Surrogate-model predictions

{"formula": "film of cubic BaSnO₃(110) on tetragonal MnF₂(100)", "xc": "ML-predicted r²SCAN+rVV10", "work of interfacial separation [J/m2]": 1.51}
{"formula": "film of C15 ScNi₂(110) on L21 Co₂MnAl(110)", "xc": "ML-predicted r²SCAN+rVV10", "work of interfacial separation [J/m2]": 4.04}